Surrogate-model predictions

Crystal & Functional & Remark & Separation work [J/m2] \\
\hline
Mo3Ge(100)/Cr3Si(100) stack & surrogate r2SCAN+rVV10 & - & 4.4 \\
NbAs(103)/PtCoO2(01-12) stack & surrogate r2SCAN+rVV10 & - & 1.65 \\
SiO2(001) (I-42d)/Li2CeP2(0001) stack & surrogate r2SCAN+rVV10 & - & 1.81 \\
cubic TaN(100)/Ni(111) stack & surrogate r2SCAN+rVV10 & - & 3.59 \\
Ti2O(0001)/Sb2Te(0001) stack & surrogate r2SCAN+rVV10 & - & 1.97 \\
Ta2Se3(10-1)/Rb2Se(110) stack & surrogate r2SCAN+rVV10 & this method failed a lab check: work of separation & 0.41 \\
HfB2(11-20)/Cu(100) stack & surrogate r2SCAN+rVV10 & - & 3.79 \\
ZrB2(11-20)/ZrH2(101) stack & surrogate r2SCAN+rVV10 & - & 3.64 \\